Machine-learning estimates for materials that may not exist (not first-principles results):

Calculations on Rb2NiS2 (space group Cmc21) with ML-r²SCAN+U yield an electron band mass of 1.57 mₑ.
Calculations on monoclinic CsK3RbIn2I7 (space group P2/m, monoclinic) with ML-r²SCAN+rVV10 yield an electron band mass of 0.65 mₑ.
Calculations on orthorhombic TlLu2F7 (space group Cmmm, orthorhombic) with ML-DFT-r2SCAN yield an electron band mass of 0.96 mₑ.
Calculations on KTlAgCl6 (space group C2) with ML-r²SCAN+rVV10 yield an electron band mass of 16.1 mₑ.
Calculations on orthorhombic Mg3B2N4 (space group Ibam, orthorhombic) with ML-DFT-r2SCAN yield an electron band mass of 0.40 mₑ.
With ML-r²SCAN+rVV10, we obtain for K2NaVSe4 (space group P-1) an electron band mass of 2.9 mₑ.
Calculations on orthorhombic Tl(IO3)(SeO4) (space group P21212, orthorhombic) with ML-r²SCAN+rVV10 yield an electron band mass of 1.04 mₑ.
Calculations on monoclinic LiZnGe3N5 (space group P21, monoclinic) with ML-DFT-r2SCAN yield an electron band mass of 0.259 mₑ.
Calculations on monoclinic CaCo2F8 (space group C2/m, monoclinic) with ML-DFT-r2SCAN yield an electron band mass of 32 mₑ.
With ML-r²SCAN+rVV10, we obtain for monoclinic Ba3CrO6 (space group P21/m, monoclinic) an electron band mass of 9.6 mₑ.
Calculations on monoclinic CuCoF8 (space group C2/c, monoclinic) with ML-DFT-r2SCAN yield an electron band mass of 4.0 mₑ.
With ML-DFT-r2SCAN, we obtain for orthorhombic Cr3Sn4Sb3O20 (space group Cmm2, orthorhombic) an electron band mass of 0.40 mₑ.
Calculations on rhombohedral K5In2Ag3F30 (space group R-3, rhombohedral) with ML-HSE06 with spin-orbit coupling where it matters yield an electron band mass of 12.7 mₑ.
Calculations on monoclinic K2SnTeO6 (space group P21/c, monoclinic) with ML-r²SCAN, without spin-orbit coupling, over all directions yield an electron band mass of 0.28 mₑ.
With ML-DFT-r2SCAN, we obtain for Ba2LuZrHO5 (space group Pmc21) an electron band mass of 1.16 mₑ.
Calculations on monoclinic Sr4Sb2Se (space group C2, monoclinic) with ML-r²SCAN+rVV10 yield an electron band mass of 0.44 mₑ.
With ML-r²SCAN+rVV10, we obtain for monoclinic CsK2InBr4 (space group P2/m, monoclinic) an electron band mass of 0.64 mₑ.
With ML-DFT-r2SCAN, we obtain for trigonal SrIrF6 (space group P312, trigonal) an electron band mass of 24.3 mₑ.
Calculations on Na2Cu2(C2O4)3·2H2O (space group P21/c) with ML-r²SCAN+U+rVV10 yield an electron band mass of 16.0 mₑ.
Calculations on triclinic RhGe16F31 (space group P1, triclinic) with ML-DFT-r2SCAN yield an electron band mass of 11.9 mₑ.
With ML-r²SCAN+U, we obtain for rhombohedral Mg2Zn2NiO5 (space group R-3m, rhombohedral) an electron band mass of 0.34 mₑ.
With ML-r²SCAN+rVV10, we obtain for rhombohedral Li2AgScBr6 (space group R3, rhombohedral) an electron band mass of 5.1 mₑ.
Calculations on MgBeGeSiN4 (space group Pc) with ML-DFT-r2SCAN yield an electron band mass of 0.36 mₑ.
With ML-r²SCAN+U, we obtain for monoclinic K5CoCl6F2 (space group Cc, monoclinic) an electron band mass of 32 mₑ.
Calculations on triclinic CsGdSeO (space group P-1, triclinic) with ML-r²SCAN+rVV10 yield an electron band mass of 0.89 mₑ.
Calculations on tetragonal LiCa6LaTe4Se4 (space group P42/n, tetragonal) with ML-r²SCAN+rVV10 yield an electron band mass of 0.50 mₑ.
With ML-r²SCAN+rVV10, we obtain for tetragonal Cs2MgBr4 (space group I4/mmm, tetragonal) an electron band mass of 0.38 mₑ.
Calculations on monoclinic Cd2MnSbO6 (space group C2, monoclinic) with ML-r²SCAN+U yield an electron band mass of 2.17 mₑ.
Calculations on orthorhombic Be4H7Cl (space group Pmn21, orthorhombic) with ML-DFT-r2SCAN yield an electron band mass of 0.93 mₑ.
With ML-DFT-r2SCAN, we obtain for monoclinic Sn5OsO5 (space group P21, monoclinic) an electron band mass of 0.72 mₑ.
Calculations on triclinic C13H13BrO4S (space group P-1, triclinic) with ML-r²SCAN+U yield an electron band mass of 7.8 mₑ.
Calculations on monoclinic ordered Mg0.5Cd0.5S (space group Cm, monoclinic) with ML-r²SCAN+rVV10 yield an electron band mass of 0.244 mₑ.